Surrogate-model predictions for known or invented materials (not calculations):

When NiMn$_2$ (I4/mmm, No. 139) is calculated with ML-r2SCAN, the E$_{form}$ is -0.16 eV atom⁻¹.